Estimated by a model fitted to DFT

We ran surrogate HSE06 on a complex of iron on the hafnium site and a missing oxygen atom in monoclinic HfO2 and found that its binding energy (positive if they attract) (Fermi level at the host's own trapped hole's level) is -0.1 eV.